# A fitted model's guesses

Tl2LuNpO6 (#225)
functional: ML-HSE
predicted band gap E_g: 1.92 eV

magnesium selenide (#186)
functional: an ML model of an optimally tuned hybrid with spin-orbit coupling
predicted band gap E_g: 4.63 eV